Estimated by a model fitted to DFT

Compound & Functional & Remark & Interfacial work of separation [J/m2] \\
\hline
Ni$_{3}$Si (111) with a ScPt$_{3}$ (111) overlayer & ML-predicted r2SCAN+rVV10 & - & 3.87 \\
Pnma PdGe(011) on Pbcn MgNb2O6(100) & ML-predicted r2SCAN+rVV10 & this method failed a lab check: work of separation & 1.02 \\
ZrRh$_{3}$ (100) with a Ni$_{3}$Sn$_{4}$ (001) overlayer & ML-predicted r2SCAN+rVV10 & - & 4.24 \\
RbLaO$_{2}$ (0001) with a NbTe$_{2}$ (20$\bar{1}$) overlayer & ML-predicted r2SCAN+rVV10 & this method failed a lab check: work of separation & 0.38 \\